Estimates, from a fitted model

# ML-estimated band gap energy [eV]; ML-estimated thermal conductivity λ [W/(m K)]; ML-estimated mean atomic volume [Å³]; ML-estimated bulk modulus [GPa]; ML-estimated Debye characteristic temperature [K]
Cl$_{2}$O$_{3}$ (dichlorine trioxide) 3.66, 2.40, 17.39, 12.1, 191
Pr$_{2}$Mn$_{2}$O$_{7}$ 1.56, 3.71, 11.74, 177, 512
K$_{0.8}$Na$_{0.2}$CoF$_{3}$ 4.50, 2.65, 13.44, 73, 424
V$_{0.05}$Ge$_{0.95}$O$_{2}$ 4.00, 12.5, 12.02, 95, 486
Tl$_{0.85}$Li$_{0.15}$RuO$_{3}$ 0.50, 2.23, 12.98, 123, 300
Rb$_{0.08}$Cs$_{0.92}$PbI$_{3}$ 1.85, 0.247, 45.9, 12.0, 103
GaP$_{0.9}$N$_{0.1}$O$_{4}$ (space group P3$_{2}$21, no. 154) 6.79, 3.29, 12.75, 41.0, 397
SrMnH9 (space group P63/mmc) 2.67, 2.27, 9.01, 32.2, 433
YGaZn$_{2}$O$_{5}$ 3.80, 8.4, 12.12, 150, 465
Ir$_{1.88}$Rh$_{0.12}$Sn$_{3}$Se$_{3}$ 0.46, 6.7, 22.3, 109, 262
Cr(InS$_{2}$)$_{3}$ 1.33, 1.25, 20.8, 64, 263
In$_{1.94}$Ga$_{0.06}$Te$_{3}$ 1.05, 0.82, 35.3, 25.0, 159
Mn$_{3}$Bi$_{2}$PtO$_{8}$ (space group P$\bar{1}$, no. 2) 1.78, 1.80, 13.46, 103, 307
Mg$_{0.25}$Zn$_{0.75}$SiAs$_{2}$ 1.81, 6.5, 21.9, 73, 333
Ba4In2O2S5 2.97, 0.97, 24.9, 49.6, 233
BaLi2Zr0.8Hf0.2Se4 2.10, 1.05, 25.1, 35.3, 221
BAs$_{0.25}$P$_{0.75}$ 2.06, 172, 12.17, 165, 845
Ga$_{2}$Fe$_{2}$Bi$_{2}$S$_{9}$ 1.04, 1.48, 22.2, 37.7, 243
KCs$_{2}$(BH$_{4}$)$_{3}$ 6.64, 1.64, 14.52, 13.1, 219
ordered Mg$_{0.5}$Hg$_{5}$Cd$_{2.5}$Br$_{2}$O$_{7}$ 2.32, 1.07, 17.85, 68, 168
Ba$_{6}$Pd$_{4}$Pt$_{4}$S$_{15}$ 1.17, 1.71, 24.0, 47.1, 198
SrHgSnSe$_{4}$ 2.06, 0.52, 29.0, 32.4, 171
CsSi2InS6 (space group R-3m) 3.04, 0.91, 25.9, 22.9, 222
Cu$_{0.01}$Sn$_{0.99}$O$_{2}$ 3.82, 80, 11.82, 211, 550